ML-DFT (r2SCAN) gives Ru1 Ta3 Zn2 in P4/mmm (remark: probably metallic, and in good metals electrons carry most of the heat) a lower limit of lattice thermal conductivity of 0.831 W/m-K. ML-r²SCAN with HSE06 band edges gives the K_Sr defect in Ag1 F1 Se1 Sr1 in P4/nmm (remark: further charges may be stable) a (0/−) charge transition level below the CBM of 1.98 eV. ML-r²SCAN+rVV10 gives amorphous Ag20Si43Te37 (remark: a learned potential made the glass) a mean number of nearest neighbours of 4.1. ML-DFT (r2SCAN) predicts that C2 Ga1 Mg1 Np1 P1 in Pnma has a density of states at the Fermi energy of 0.172 per eV per atom.